ML-hybrid DFT (HSE06) predicts that Ga7Ag3Hg8Te12Se8 (C2221) has a predicted band gap of 0.77 eV.

ML-hybrid DFT (HSE06) predicts that ClOY (Pmmn, #59) has a predicted band gap of 6.39 eV.

ML-hybrid DFT (HSE06) gives Ga₄Gd₄MoO₂₄W₃ (P1, #1) a predicted band gap of 3.84 eV.

ML-HSEsol predicts that HfNNaTe (P4/nmm, #129) has a predicted band gap of 0.73 eV.

ML-HSE06+D3 predicts that OsSeO4 (P42/n) has a predicted band gap of 1.94 eV.

ML-hybrid DFT (HSE06) gives CuO₆Ta₂ (Imm2, #44) a predicted band gap of 3.50 eV.

ML-DD-r²SCANH with spin-orbit coupling gives Hf₆MnNd₂O₁₆Ti (P2₁2₁2₁, #19) (remark: 4f levels left out) a predicted band gap of 2.88 eV.

ML-hybrid DFT (HSE06) predicts that Mg₂NSnY (Pm, #6) has a predicted band gap of 0.00 eV.

ML-hybrid DFT (HSE06) gives RbLi2Zn2H7 (Pnma) a predicted band gap of 4.82 eV.

ML-hybrid DFT (HSE06) gives In₂Mg₄N (P2₁/m, #11) a predicted band gap of 0.00 eV.

ML-hybrid DFT (HSE06) predicts that CaMgO₈Si₃ (P1̄, #2) has a predicted band gap of 6.65 eV.

ML-hybrid DFT (HSE06) gives Ag₄Ca₃Cs₇In₂Pd₄ (R3̄m, #166) a predicted band gap of 0.00 eV.

ML-hybrid DFT (HSE06) predicts that IrNaNdO₆Sn (P2₁, #4) (remark: 4f levels left out) has a predicted band gap of 1.54 eV.

ML-HSEsol predicts that Ba₈O₁₇Sb₄ (Cm, #8) has a predicted band gap of 3.36 eV.

ML-hybrid DFT (HSE06) predicts that NbTe (P6̄m2, #187) has a predicted band gap of 0.00 eV.

ML-hybrid DFT (HSE06) gives AgTe₄Ti₂ (P1̄, #2) a predicted band gap of 0.09 eV.

ML-G0W0 with spin-orbit coupling predicts that RbNa2Ag3P2 (R-3m) has a predicted band gap of 1.25 eV.

ML-hybrid DFT (HSE06) predicts that BiO₆PtRh₂ (Cmmm, #65) has a predicted band gap of 0.00 eV.

ML-hybrid DFT (HSE06) predicts that Ca5Mg3Be2Te2Se3S5 (P-4) has a predicted band gap of 2.82 eV.

ML-hybrid DFT (HSE06) gives N₂NiZr (P422, #89) a predicted band gap of 1.73 eV.

ML-GW (G₀W₀@r²SCAN) predicts that KNiO₂ (P2₁2₁2₁, #19) has a predicted band gap of 2.49 eV.

ML-hybrid DFT (HSE06) gives Co₈RuS₈ (Fm3̄m, #225) a predicted band gap of 0.00 eV.

ML-hybrid DFT (HSE06) gives C₅H₁₂ClSrO (P2₁/c, #14) a predicted band gap of 6.83 eV.

ML-hybrid DFT (HSE06) gives Au₂La₃Ni₂P₄ (P2, #3) a predicted band gap of 0.00 eV.

ML-hybrid DFT (HSE06) predicts that Zr3MoN6 (R3) has a predicted band gap of 2.18 eV.

ML-hybrid DFT (HSE06) gives Ge₅Se₄Te (I4, #79) a predicted band gap of 0.81 eV.

ML-hybrid DFT (HSE06) predicts that Ac₃Rb₃S₂Se₄ (Cmcm, #63) has a predicted band gap of 3.05 eV.

ML-hybrid DFT (HSE06) predicts that Au₃Be₃Sc (I4/mmm, #139) has a predicted band gap of 0.00 eV.

ML-hybrid DFT (HSE06) gives KHfReN4 (P-3) a predicted band gap of 2.95 eV.

ML-hybrid DFT (HSE06) predicts that Cd₂GeP₄Si (I4̄, #82) has a predicted band gap of 2.05 eV.

ML-hybrid DFT (HSE06) gives C₃La₂W (Cmce, #64) a predicted band gap of 0.00 eV.

an ML model of an optimally tuned hybrid with spin-orbit coupling gives Gd₄O₁₅Se₃Y₂ (P2₁, #4) a predicted band gap of 5.85 eV.